Machine-learning estimates, not calculations

crystal; theory; remark; result
LaPt2(100)/Ta3AlC2(0001) junction; ML-r2SCAN+rVV10; -; work per unit area to separate the interface into two free surfaces 3.63 J/m^2
NiSi(111)/Ir(111) interface; ML-r2SCAN+rVV10; this method has passed no lab check, and failed one on pairs that react; reversible work per unit area to separate the interface into two free surfaces 4.37 J/m^2